A fitted model's guesses for materials that may not exist (not calculations).

## amorphous B40Si34N15C11 at 1.753 g/cm³
ML-r2SCAN+rVV10 results
remark: a learned potential made the glass; the potential biases the coordination
average atomic coordination: 4

## a-Se-Ta-Sb-Te (29 at.% Ta, 19 at.% Sb and 13 at.% Te, balance Se)
ML-r2SCAN+rVV10 results
remark: a learned potential made the glass
average atomic coordination: 5